compound, functional, remark, Young's modulus [GPa]
amorphous Sr oxynitride with 59% N, ML-r²SCAN+rVV10, a learned potential made the glass, 37.4
amorphous 46B₂O₃-31Sc₂O₃-23TiO₂ (mol%), ML-r²SCAN+rVV10, a learned potential made the glass, 85
a-Ge₅₂Te₂₄Se₂₄, ML-r²SCAN+rVV10, a learned potential made the glass, 31.7
amorphous 76.5ZrO₂-16.7Y₂O₃-6.8Ta₂O₅ (mol%), ML-r²SCAN+rVV10, a learned potential made the glass, 130
amorphous 50.8TeO₂-41.1SiO₂-8.1Nb₂O₅ (mol%), ML-r²SCAN+rVV10, a learned potential made the glass, 55
amorphous Zr54Al30Hf10Si6 oxide, ML-r²SCAN+rVV10, a learned potential made the glass, 140
a-Fe₅₉H₃₂N₉ (mass density 2.388 g cm⁻³), ML-r²SCAN+rVV10, a learned potential made the glass, 202
a-P₀.₅₄B₀.₃₈Si₀.₀₈O₀.₈₅₂N₀.₈₁₉, ML-r²SCAN+rVV10, a learned potential made the glass, 109
Co₆₉Si₂₇Ta₄ amorphous alloy, ML-DFT-r2SCAN, a learned potential made the glass; the modulus is about 15% above a fully relaxed glass's, 185
amorphous 63.4SiO₂-24.2Li₂O-12.4MgO (mol%), ML-r²SCAN+rVV10, a learned potential made the glass, 74
W₈₂Ti₁₈ amorphous alloy, ML-DFT-r2SCAN, a learned potential made the glass; the modulus is about 15% above a fully relaxed glass's, 198
amorphous Si39Mg34Cu27 oxide, ML-r²SCAN+rVV10, a learned potential made the glass, 90
a-P₄₈Co₂₅Zr₁₅B₁₂, ML-DFT-r2SCAN, a learned potential made the glass; the modulus is about 15% above a fully relaxed glass's, 134
amorphous 36.5ZnO-34.4GeO₂-25ZrO₂-4.2In₂O₃ (mol%), ML-r²SCAN+rVV10, a learned potential made the glass, 97
a-In₆Te₆₈Se₂₆, ML-r²SCAN+rVV10, a learned potential made the glass, 19.4
a-Ga₃₃As₄S₄₀Te₂₃, ML-r²SCAN+rVV10, a learned potential made the glass, 31.9
a-Si₀.₇₇Al₀.₂₃O₀.₃₂₈N₁.₀₃₈, ML-r²SCAN+rVV10, a learned potential made the glass, 218
amorphous Ti59Si32B9, ML-DFT-r2SCAN, a learned potential made the glass; the modulus is about 15% above a fully relaxed glass's, 159
a-Si₃₀Zr₃₈S₃₂, ML-r²SCAN+rVV10, a learned potential made the glass, 100
Co₆₇Hf₂₁B₁₂ amorphous alloy, ML-DFT-r2SCAN, a learned potential made the glass; the modulus is about 15% above a fully relaxed glass's, 151
amorphous C61Ti39, ML-DFT-r2SCAN, a learned potential made the glass; the modulus is about 15% above a fully relaxed glass's, 202
amorphous 51.2Al₂O₃-45TiO₂-3.9Ta₂O₅ (mol%), ML-r²SCAN+rVV10, a learned potential made the glass, 148
amorphous 88.3SiO₂-11.7Sc₂O₃ (mol%), ML-r²SCAN+rVV10, a learned potential made the glass, 68
amorphous Bi65Ag20Ge15 oxide, ML-r²SCAN+rVV10, a learned potential made the glass, 44.9